- Al8Au2IrPd2 (211) (P4/mmm): ML-DFT (r2SCAN) surface formation energy 1.3 J m-2
- Ge3Zr (001) (Cmcm): ML-r²SCAN+rVV10 surface formation energy 1.3 J m-2